Formula; Space group; Method; Predicted VBM–CBM gap [eV]
C27H26O5S; P1, triclinic; ML-DFT-HSE06; 4.0
Cs2NO2Br; Pmc21, orthorhombic; ML-HSE06+D3; 4.6
Tl2Si2O5; R32; ML-DFT-HSE06; 4.0
Sr7BaSi4Sb16; P422, tetragonal; ML-DFT-HSE06; 0.8
Li2Fe(GeO3)(PO4); P-1; ML-DFT-HSE06; 4.0
RuBaH8; I41/acd, tetragonal; ML-DFT-HSE06; 4.2
ScCs(PbO3)2; R-3; ML-DFT-HSE06; 3.0
YAl3C3; P-31m; ML-DFT-HSE06; 0.7
BaMg2Sb2; P-3m1; ML-HSE06 with spin-orbit coupling; 1.1
Ga2Cd2TlCsF12; Imma, orthorhombic; ML-DFT-HSE06; 5.8
Zr3Ag3Sr; R-3, rhombohedral; ML-DFT-HSE06; 0.0
Pt6Y2Rb3S12; R-3m, rhombohedral; ML-DFT-HSE06; 0.7